Estimates from a network trained on simulations:

According to ML-DFT (r2SCAN), Ir2GaAs [P63/mmc] has a cohesive energy per atom with spin-orbit coupling (SOC) of 4.85 eV/atom.

According to ML-r²SCAN+rVV10, Be2V2Bi3Sb3Au10 [P4mm] has a heat of formation with spin-orbit effects included of -0.08 eV/atom.

At the ML-r²SCAN shifted to the HSE06 gap level, MgPdO3 [P6_3mc] shows a refractive index at 589 nm (E ⊥ c) of 2.71.

According to ML-r²SCAN+rVV10, neutral V_O in H8C8SeNO [P-1] has a vacancy-induced change in total magnetic moment of -0.001 μB.

According to ML-r²SCAN+U, VPdO2 [Im-3m] has a Fermi-level spin polarization magnitude of 2.3 %.

According to ML-DFT (r2SCAN), AuPO4 [C2/c] (calculated at 300 K) has a lattice thermal conductivity κL of 11.2 W/m-K.

According to ML-DFT (r2SCAN), a neutral O vacancy in Nb15Cd6Bi2O31 [P3221] (O-rich) has a formation energy before geometry optimization of 5.2 eV.

According to ML-DFT (r2SCAN), Sc2Co2Pt [P4/mbm] has a ⟨ε2^inter⟩ (800–2500 nm) of 36.8.

At the ML-DFT (r2SCAN) level, Sc2Zr2O5S2 [I4/mmm] shows a polaronic electron mass of 1.20 m_e.

According to ML-DFT (r2SCAN), Sc2Si2Sn4Pt [P-62m] has a Poisson's ratio of 0.381.

According to ML-DFT (r2SCAN), Zr2RuRh8 [C2/m] has a net spin moment of 0.001 μB per atom.

At the ML-DFT (r2SCAN) level, Sr3Pt4Ga4 [I-43m] shows a λ at the reflectance dip of 455 nm.